# Properties predicted by machine learning (not first-principles results)

| compound | symmetry | method | work function Φ [eV] |
|---|---|---|---|
| (10-14)-oriented W2H3 surface | No. 167 | ML-DFT-r2SCAN | 4.52 |
| (1 0 0)-oriented Ca6Pt2N surface | No. 14 | ML-DFT-r2SCAN | 2.73 |